Estimates from a network trained on simulations for materials that may not exist (not simulated directly)

Task: estimate the ML-r2SCAN meta-GGA result for tetragonal Ca4Y9Ni6Ir intermetallic in P-4m2.
Answer: 13 component of the elastic stiffness tensor in Voigt notation 36 GPa

Q: What does ML-r2SCAN shifted to the HSE06 gap give for NaKPdF6 in P42nm?
A: The direct absorption edge (α = 1 μm⁻¹) is 4.63 eV.

Q: What does ML-r2SCAN meta-GGA give for monoclinic BaIr5Pd3O17 (barium iridium palladium oxide) in Pm?
A: The maximum local magnetic moment is 0.356 μ_B.

Task: estimate the ML-r2SCAN+rVV10 shifted to the HSE06 gap result for Na2Zr2Sn2Se5S2 in P-6m2.
Answer: estimated E_onset − Eg 0.686 eV

Task: estimate the ML-r2SCAN+rVV10 result for AgInSe2 in P-4m2.
Answer: average phonon frequency 122 cm^-1

Task: estimate the ML-r2SCAN meta-GGA result for cubic Ga8P7N in F-43m.
Answer: Im(ε) at 633 nm 1.6

Task: estimate the ML-r2SCAN meta-GGA result for CuNiZn2 in P4/mmm.
Answer: Im(ε) at 633 nm 9.3

Task: estimate the ML-r2SCAN meta-GGA result for Mg2PdAl in P63/mmc.
Answer: Q_LSP (−ε′/ε″) at 633 nm 0.21

Q: What does ML-r2SCAN meta-GGA give for monoclinic CuGe2C3 in Cc?
A: The zero-point vibrational energy (ZPVE) is 83 meV per atom.

Task: estimate the ML-r2SCAN meta-GGA result for tetragonal NaZrTl2Te6 (sodium zirconium thallium telluride) in I-4.
Answer: interband part of Im ε(ω) at a photon energy of 1.25 eV 8.8

Task: estimate the ML-r2SCAN+rVV10 result for rhombohedral Zr3VTe6 (zirconium vanadium telluride) in R-3.
Answer: bulk modulus (K) 48 GPa

Q: What does ML-r2SCAN meta-GGA give for tetragonal Cu2Ru intermetallic in I4/mmm?
A: The 44 component of the elastic stiffness tensor in Voigt notation is 112.8 GPa.